formula	space group	method	result
PdGa	P213	ML-r2SCAN	ω<sub>p</sub> 4.68 eV
CuCr<sub>4</sub>S<sub>8</sub>	Pm, no. 6	ML-r2SCAN+rVV10	ω<sub>p</sub> 1.38 eV
HfSc<sub>4</sub>Te<sub>4</sub>	Fmmm, no. 69	ML-r2SCAN, from the Fermi surface	average unscreened plasma frequency 2.35 eV
Gd2Au9Zn	Cmmm	ML-r2SCAN	ω<sub>p</sub> 4.36 eV